According to ML-DFT-r2SCAN, Sc4Te4Se (I4/m, tetragonal) has a predicted energy gap of 0.00 eV.